Machine-learning estimates, not calculations

With ML-predicted hybrid DFT (HSE06), we obtain for a zinc-for-silicon substitution paired with a silicon interstitial in 4H-SiC a pairing energy for Zn_Si²⁻ + Siᵢ²⁺ -> (Zn_Si-Siᵢ)⁰ (energy released on pairing) of 3.21 eV.